A fitted model's guesses for possibly hypothetical materials (not simulated directly):

PtIn<sub>6</sub>Ti<sub>2</sub>O<sub>9</sub> in Fm-3m, No. 225 by ML-DD-r2SCANH with spin-orbit coupling → smallest vertical gap relative to the band gap E<sub>g</sub>, both from DD-r2SCANH 0.02 eV
Y<sub>4</sub>MgCdTe<sub>8</sub> in Ccce, No. 68 by ML-DD-r2SCANH with spin-orbit coupling → smallest vertical gap relative to the band gap E<sub>g</sub>, both from DD-r2SCANH 0.02 eV
Li3CdZn2N3As3La3 in Pmm2 by ML-DD-r2SCANH with spin-orbit coupling → smallest vertical gap relative to the band gap E<sub>g</sub>, both from DD-r2SCANH 0.01 eV
AgInAl4Se8 in F-43m by ML-DD-r2SCANH with spin-orbit coupling → smallest vertical gap relative to the band gap E<sub>g</sub>, both from DD-r2SCANH 0.01 eV
Rb2MgSiTe4 in #5 by ML-DD-r2SCANH with spin-orbit coupling → smallest vertical gap relative to the band gap E<sub>g</sub>, both from DD-r2SCANH 0.18 eV
Al<sub>6</sub>MoO<sub>12</sub> in R-3, No. 148 by ML-DD-r2SCANH with spin-orbit coupling → smallest vertical gap relative to the band gap E<sub>g</sub>, both from DD-r2SCANH 0.05 eV
Sc3VO7 in Cmcm by ML-DD-r2SCANH with spin-orbit coupling → smallest vertical gap relative to the band gap E<sub>g</sub>, both from DD-r2SCANH 0.07 eV
K<sub>3</sub>Bi(O<sub>2</sub>)<sub>4</sub> in I-42m, No. 121 by ML-DD-r2SCANH with spin-orbit coupling → smallest vertical gap relative to the band gap E<sub>g</sub>, both from DD-r2SCANH 0.06 eV
B2GeTe4 in Cm by ML-DD-r2SCANH with spin-orbit coupling → smallest vertical gap relative to the band gap E<sub>g</sub>, both from DD-r2SCANH 0.33 eV
K<sub>2</sub>TiGeO<sub>4</sub> in R3, No. 146 by ML-DD-r2SCANH with spin-orbit coupling → smallest vertical gap relative to the band gap E<sub>g</sub>, both from DD-r2SCANH 0.06 eV
LiTiAlGeO<sub>6</sub> in Imma, No. 74 by ML-DD-r2SCANH with spin-orbit coupling → smallest vertical gap relative to the band gap E<sub>g</sub>, both from DD-r2SCANH 0.03 eV
LiLaSeS in F-43m, No. 216 by ML-DD-r2SCANH with spin-orbit coupling → smallest vertical gap relative to the band gap E<sub>g</sub>, both from DD-r2SCANH 0.22 eV
Na3CdGe2In3As3P3 in Pmm2 by ML-DD-r2SCANH with spin-orbit coupling → smallest vertical gap relative to the band gap E<sub>g</sub>, both from DD-r2SCANH 0.05 eV
ZnTiO<sub>3</sub> in Pm-3m, No. 221 by ML-DD-r2SCANH with spin-orbit coupling → smallest vertical gap relative to the band gap E<sub>g</sub>, both from DD-r2SCANH 0.36 eV
NaLiNb<sub>2</sub>O<sub>6</sub> in Pmma, No. 51 by ML-DD-r2SCANH with spin-orbit coupling → smallest vertical gap relative to the band gap E<sub>g</sub>, both from DD-r2SCANH 0.05 eV
Na<sub>3</sub>AlSe<sub>3</sub> in P2<sub>1</sub>3, No. 198 by ML-DD-r2SCANH with spin-orbit coupling → smallest vertical gap relative to the band gap E<sub>g</sub>, both from DD-r2SCANH 0.00 eV
ZrSn<sub>2</sub>O<sub>6</sub> in Pbcn, No. 60 by ML-DD-r2SCANH with spin-orbit coupling → smallest vertical gap relative to the band gap E<sub>g</sub>, both from DD-r2SCANH 0.02 eV
CuMg<sub>2</sub>LaTe<sub>4</sub> in P2/c, No. 13 by ML-DD-r2SCANH with spin-orbit coupling → smallest vertical gap relative to the band gap E<sub>g</sub>, both from DD-r2SCANH 0.06 eV
Rb3BiSe3 in Pnma by ML-DD-r2SCANH with spin-orbit coupling → smallest vertical gap relative to the band gap E<sub>g</sub>, both from DD-r2SCANH 0.01 eV
Ra<sub>3</sub>SiSn<sub>3</sub>Bi<sub>2</sub>O<sub>14</sub> in P2<sub>1</sub>, No. 4 by ML-DD-r2SCANH with spin-orbit coupling → smallest vertical gap relative to the band gap E<sub>g</sub>, both from DD-r2SCANH 0.10 eV
Tl<sub>2</sub>SnSb<sub>2</sub>Te<sub>6</sub> in P-3, No. 147 by ML-DD-r2SCANH with spin-orbit coupling → smallest vertical gap relative to the band gap E<sub>g</sub>, both from DD-r2SCANH 0.23 eV
K<sub>3</sub>CuTe<sub>2</sub> in R-3c, No. 167 by ML-DD-r2SCANH with spin-orbit coupling → smallest vertical gap relative to the band gap E<sub>g</sub>, both from DD-r2SCANH 0.05 eV
Cd<sub>2</sub>BaS<sub>3</sub> in Imm2, No. 44 by ML-DD-r2SCANH with spin-orbit coupling → smallest vertical gap relative to the band gap E<sub>g</sub>, both from DD-r2SCANH 0.00 eV
RaScF<sub>5</sub> in P2<sub>1</sub>2<sub>1</sub>2<sub>1</sub>, No. 19 by ML-DD-r2SCANH with spin-orbit coupling → smallest vertical gap relative to the band gap E<sub>g</sub>, both from DD-r2SCANH 0.02 eV